Estimated by a model fitted to DFT

| Crystal | Theory | Remark | Work per unit area to separate the interface into two free surfaces [J/m²] |
|---|---|---|---|
| tetragonal Nb5Te4(100) on top of tetragonal SrMoO4(112) | estimated r²SCAN+rVV10 | this method failed a lab check: work of separation | 0.38 |
| tetragonal CuInS2(110) on top of monoclinic TiS3(10-1) | estimated r²SCAN+rVV10 | - | 0.35 |
| Pnnm CrB4(101) on R-3c NdAlO3(01-12) | estimated r²SCAN+rVV10 | this method failed a lab check: work of separation | 1.78 |
| tetragonal TiAl(101) on top of cubic LaRh2(110) | estimated r²SCAN+rVV10 | - | 3.62 |
| hexagonal SrAg5(10-10) on top of α-Ga(100) | estimated r²SCAN+rVV10 | - | 1.64 |
| δ-Ni2Si(101) on top of monoclinic LaVO4(010) | estimated r²SCAN+rVV10 | this method failed a lab check: work of separation | 1.01 |
| monoclinic Cu2SiSe3(010) on top of trigonal AgScSe2(10-10) | estimated r²SCAN+rVV10 | - | 0.45 |
| cubic TbHg(100) on top of orthorhombic ScAlN2(010) [wurtzite (10-10)] | estimated r²SCAN+rVV10 | this method failed a lab check: work of separation | 2.32 |